Li₃AgS₂ [Ibam, orthorhombic], H interstitial, in the growth limit that most favours this defect by ML-r²SCAN with HSE06 band edges (remark: further charges may be stable) => formation energy with Fermi level at valence band top (charge -1) 3.94 eV
LaPdAs2 [Cmcm] by ML-DFT-r2SCAN => states at the Fermi level 0.374 per eV per atom
Ti3Co16Si4Ge2 [Fm-3m] by ML-DFT-r2SCAN => states at the Fermi level 0.462 per eV per atom
Mg₁₅TeO₁₆ [Cm, monoclinic] by ML-HSE06, on the structure from r²SCAN, of the electrons alone, at long wavelengths => refractive index 1.82